These calculated values have been blurred a little, so none is exact

formula, symmetry, system, functional, remark, result
BeO, P63mc, "C migration by the interstitial mechanism, wurtzite, charge -2", approximate r2SCAN, -, migration barrier (in all three dimensions) 1.73 eV
silicon carbide, "F4̄3m, cubic", "interstitial vanadium diffusion, 3C, q=+2, unpaired electrons: 3", approximate r2SCAN, "If the spin changes on the way, to 1 unpaired electrons, the barrier in r2SCAN could be as low as 2.49 eV; If the spin changes on the way, to 1 unpaired electrons, the barrier in HSE06 could be as low as 2.58 eV", 3D migration barrier 3.16 eV
wurtzite GaN, -, Fe on Ga's site next to a vacancy of Ga, approximate HSE06, -, transition level above valence band (-1/-2) 2.16 eV
GaP, -, "-2 state of S_P + V_P complex, zinc-blende", approximate r2SCAN, -, kinetic barrier to long-range diffusion (in all three dimensions) 3.1 eV
α-quartz SiO2, -, B_Si substitution paired with substitutional Zr on the Si sublattice, approximate HSE06, -, pair binding energy for a Fermi level at mid-gap 0.05 eV
corundum (Al2O3), -, Y_Al substitutional defect and the O_i defect side by side, approximate HSE06, Y_Al–O_i(-2) is lower with its parts further apart, binding energy (positive if they attract) (Fermi level at the conduction band's bottom) 0.96 eV
tetragonal SrTiO3, -, nearest-neighbour pair of the Fe_Ti substitutional defect and a vacancy left by a missing O atom, approximate HSE06, "sensitive to the host's soft mode; the perfect host can distort, which the reference lacks", +4/+3 level relative to the VBM 0.17 eV
ferroelectric orthorhombic HfO2, -, complex of a Ta_Hf substitution and Zr on the Hf site, approximate HSE06, some electrons of Ta_Hf–Zr_Hf(-4) may be the host's own; some electrons of Ta_Hf(-4) may be the host's own, complex binding energy for total charge -4 0.02 eV
diamond, -, Al on C's site next to interstitial C, approximate HSE06, -, energy of the -1/-2 transition above the valence band top 4.12 eV
AlN, P63mc, "-2 state of O_int, wurtzite", approximate HSE06, -, migration barrier (within the (0 0 1) plane) 0.74 eV
"Hf0.5Zr0.5O2 in hafnia's polar orthorhombic form, with Hf and Zr in alternate (001) planes", -, first-neighbour pair formed by the Y_Hf substitutional defect and the Ti-on-Hf substitution, approximate HSE06, -, transition level above valence band (-1/-2) 3.54 eV
Si2N2O, -, "mobile interstitial In carrying total charge +1, orthorhombic", approximate r2SCAN, -, migration enthalpy (along [0 0 1]) 0.53 eV
ZrSiO4, I41/amd, La_Zr-La_Zr complex, approximate HSE06, -, reaction energy gain for La_Zr(-1) + La_Zr(0) → La_Zr–La_Zr(-1) -0.15 eV
cubic CdTe, -, Na_Cd-P_Te pair, approximate HSE06, the host may rearrange around Na_Cd–P_Te(+2); the host may rearrange around Na_Cd–P_Te(0); a lower state of Na_Cd–P_Te(0) may be missing, charge transition level (+2/0) below the conduction band minimum 1.53 eV
bixbyite Y2O3, -, F on O's site next to interstitial O, approximate HSE06, F_O–O_i(-1) has rearranged away from the named sites; F_O–O_i(-2) has rearranged away from the named sites; at or just beyond a band edge in HSE06, thermodynamic -1/-2 level above the valence band 5.94 eV
2H-MoS2, -, nearest-neighbour pair of an empty S lattice site and Cl occupying one S site, approximate HSE06, -, binding energy for all-neutral constituents 0.41 eV
zinc-blende GaAs, F-43m, O on As's site next to Se on As's site, approximate HSE06, the host may rearrange around O_As–Se_As(0), binding energy (positive if they attract) (Fermi level at mid-gap) 0.16 eV
monoclinic ZrO2, P21/c, Nb_Zr-Y_Zr pair, approximate HSE06, -, pair binding energy at total charge +1 0.12 eV
diamond cubic Si, Fd-3m, B in place of one Si atom beside an Al atom occupying a Si site, approximate HSE06, -, E(-1/-2) − E_VBM 0.62 eV
bulk hexagonal BN, -, Be-on-B substitution immediately neighbouring Mg at a site normally held by B, approximate HSE06, Be_B–Mg_B(+2) can rearrange into a lower defect, binding energy (positive if they attract) (Be_B(0) + Mg_B(+1) + h⁺ → Be_B–Mg_B(+2)) 1.06 eV
wurtzite ZnO, -, nearest-neighbor pair of a Mg atom occupying a Zn site and Cl at an O site, approximate HSE06, -, binding energy (positive if they attract) (Fermi level at the conduction band's bottom) -0.18 eV
"hafnon, HfSiO4", -, Al in place of one Si atom paired with a H atom at an interstitial site, approximate HSE06, -, binding energy for Al_Si(0) + H_i(+1) → Al_Si–H_i(+1) 0.21 eV
bixbyite In2O3, -, Sn on In's site next to W on In's site, approximate HSE06, -, binding energy when E_F lies at mid-gap -0.88 eV
beta-Si3N4, -, nearest-neighbor pair of a missing Si atom and a C atom occupying a Si site, approximate HSE06, C_Si–v_Si(+1) can rearrange into a lower defect; the host may rearrange around C_Si–v_Si(+1); C_Si–v_Si can rearrange into a lower defect; v_Si can rearrange into a lower defect, binding energy (positive if they attract) (C_Si(+1) + v_Si(0) → C_Si–v_Si(+1)) 3.07 eV